Hf2Se [P-3m1] | ML-DFT (r2SCAN) | electrical resistivity at 300 K 30 μΩ·cm
PdGe [Pnnm] | ML-DFT (r2SCAN) | electrical resistivity at 300 K 16 μΩ·cm
Mg3CuGa3 [C2/m] | ML-PBEsol + spin-orbit coupling | electrical resistivity at 300 K 16 μΩ·cm
V2Zn3Cr6AsPt4 [P3, trigonal] | ML-DFT (r2SCAN) | electrical resistivity at 300 K 78 μΩ·cm
AsTe5 [Cmcm, orthorhombic] | ML-DFT (PBEsol) | electrical resistivity at 300 K 32 μΩ·cm
WTa3 [P4/mmm, tetragonal] | ML-PBEsol + spin-orbit coupling | electrical resistivity at 300 K 11 μΩ·cm
Ag3Fe9AlCa [P6/mmm, hexagonal] | ML-DFT (r2SCAN) | electrical resistivity at 300 K 21 μΩ·cm
Ir6HfSi4 [P-6m2, hexagonal] | ML-DFT (r2SCAN) | electrical resistivity at 300 K 60 μΩ·cm
U3N [P-6m2, hexagonal] | ML-DFT (r2SCAN) | electrical resistivity at 300 K 39 μΩ·cm
Ni2Ga2Al2N [Pm, monoclinic] | ML-DFT (r2SCAN) | electrical resistivity at 300 K 15 μΩ·cm
Pd40Co7Ba [Cmmm, orthorhombic] | ML-DFT (PBEsol) | electrical resistivity at 300 K 14 μΩ·cm
Sn2Pd [Fm-3m, cubic] | ML-DFT (r2SCAN) | electrical resistivity at 300 K 12 μΩ·cm